Machine-learning estimates, not calculations

At the estimated r²SCAN+rVV10 level, Pnma SrNbO3(010) on F-43m GaP(110) (remark: this method failed a lab check: work of separation) shows a work of separation of 1.22 J/m². According to estimated r²SCAN+rVV10, a face-centered cubic Ni(100)/NaCl-type NdTe(100) stack has a work of separation of 2.47 J/m². According to estimated r²SCAN+rVV10, a tetragonal ZnSnAs$_2$(110)/tetragonal Bi$_2$OS$_2$(001) stack has a work of separation of 0.39 J/m². At the estimated r²SCAN+rVV10 level, an orthorhombic RuB$_2$(110)/orthorhombic PdSi(111) stack shows a work of separation of 3.25 J/m².